Machine-learning estimates, not calculations

ML-estimated HSE06 predicts that manganese replacing a boron atom next to scandium in place of one boron atom in h-BN [P63/mmc] (remark: shallow levels aren't counted) has a position of the +2/+1 level above the VBM of 0.6 eV.

ML-estimated HSE06 gives the Sr_Zr substitutional defect with interstitial N as its nearest neighbour in m-ZrO2 (remark: shallow levels aren't counted) a E(-3/-4) − E_VBM of 4.09 eV.